A fitted model's guesses (not first-principles results)

compound & symmetry & method & remark & result \\
\hline
Zn$_8$Sc$_3$Ca$_2$Ge$_4$C$_4$ & Cmmm & ML-r2SCAN & - & plasma frequency 3.06 eV \\
amorphous Ge$_{84}$Si$_{16}$ & - & an ML model of a learned potential & - & density 4.67 g/cm³ \\
amorphous 71.3MgO·14.9Sc$_2$O$_3$·13.8SiO$_2$ & - & ML-r2SCAN & a learned potential made the glass & formation energy -3.07 eV/atom \\
RbScMo2O8 & P-3m1 & ML-r2SCAN+rVV10 & - & estimated band gap 4.07 eV \\
Na12Cu3Sn4PdSe16 & C2/c & ML-r2SCAN & - & bulk modulus 29.9 GPa \\
MoSi$_2$ (110)/WS$_2$ monolayer junction & - & ML-r2SCAN+rVV10 & - & unrelaxed work of separation 0.65 J/m² \\
hexagonal Sr (10$\bar{1}$0) on hexagonal ZnO (10$\bar{1}$0) & - & ML-r2SCAN+rVV10 & this method failed a lab check & work of separation 1.98 J/m² \\
amorphous (SiO$_2$)$_{0.42}$(GeO$_2$)$_{0.3}$(HfO$_2$)$_{0.28}$ & - & ML-r2SCAN with HSE06's shift & a learned potential made the glass; this method failed a lab check & estimated Tauc gap 5.70 eV \\